Estimates, from a fitted model

For each compound: ML-estimated fundamental band gap [electron-volts]; ML-estimated highest phonon frequency [cm⁻¹]; ML-estimated enthalpy of formation ΔH_f [eV/atom]; ML-estimated dielectric constant; ML-estimated linear thermal expansion coefficient [10⁻⁶/K]
GeBi5.1Sb0.9Te10 is 0.19, 154, -0.18, 159, 17
Cd0.28Ca0.72O is 4.19, 431, -2.75, 13.4, 13
Sr4V2(Te2O7)3 is 2.90, 871, -2.05, 15.1, 15
Ce1.6Gd0.4Te4Cl2O11 is 3.06, 792, -2.03, 11.7, 13
Ag2PbSe2O6 is 3.27, 755, -0.81, 15.8, 21
Cs2KFeCl6 is 2.22, 297, -1.87, 7.1, 30
CsLi3Te2O6 is 4.10, 799, -1.76, 7.7, 24
CuAlTe1.96S0.04 is 2.15, 332, -0.47, 9.4, 8
Zn2W3O8 is 1.81, 829, -1.95, 13.1, 6.8
Bi2Pb3Se12Si3 is 1.12, 447, -0.47, 42.2, 14
NaP5 is 1.76, 545, -0.21, 9.7, 18
Zn0.98Ga0.01P0.02Se0.99 is 2.60, 255, -0.84, 9.3, 7.8
Ir0.9Hf0.1S2 is 1.11, 440, -0.59, 16.2, 7.2
Mg1.07Ga1.8624Al0.0776O4 is 5.52, 732, -2.61, 9.3, 7.3
NaLaGeSe0.4S3.6 is 3.06, 418, -1.45, 12.0, 15
KSn0.95Ge0.05S2 is 2.00, 341, -0.91, 14.0, 22
LiNbSi0.6Ge0.4O5 is 4.16, 1051, -2.73, 17.7, 8
Mg0.994Cr0.4Al0.003O5.601 is 2.54, 1114, -1.19, 5.2, 19
HfS1.59Se0.41 is 1.73, 323, -1.73, 26.5, 12
Ce3Ge3CI11 is 1.99, 429, -1.04, 10.1, 22
Be0.8Hg0.2Se is 2.60, 569, -0.74, 10.3, 8
monoclinic CaVPO6 [P2_1/c, #14] is 2.71, 1184, -2.77, 11.6, 9
Rb2TlPS4 is 2.86, 577, -0.94, 10.6, 29
Ba4Ge3Te9Cl2 is 1.04, 275, -1.19, 13.0, 19
MnPS0.1Se2.9 is 2.38, 517, -0.51, 9.8, 13
AgGeSN is 2.45, 873, -0.10, 10.0, 7.5
InP0.62Sb0.38 is 0.65, 314, -0.25, 14.8, 5.0
trigonal HfS1.05Se0.95 [P-3m1, #164] is 1.54, 310, -1.64, 27.1, 12
Sn0.4Ge0.6S [Pnma] is 1.38, 318, -0.45, 24.8, 14
tetragonal Ba0.15Sr1.85ZnWO6 [I4/m, #87] is 3.65, 846, -2.72, 23.8, 11
rhombohedral Ba3PrInO6 [R-3c, #167] is 3.75, 578, -2.90, 23.7, 13
RbLu7Se11 is 1.82, 214, -1.99, 13.8, 11